Approximate values from a learned model (not first-principles results)

Calculations on the indium tantalum hafnium oxide InTa3Hf6O12 (#189) with ML-r2SCAN+rVV10 yield a bulk modulus of 171 GPa.

With ML-r2SCAN+rVV10, we obtain for the cadmium indium chromium sulfide CdInCrS4 (#74) a bulk modulus of 83 GPa.

With ML-DFT-r2SCAN, we obtain for Hf3InC4 (Pm-3m) a bulk modulus of 224 GPa.

With ML-DFT-r2SCAN, we obtain for the scandium bismuth telluride Sc5Bi4Te (#38) a bulk modulus of 63 GPa.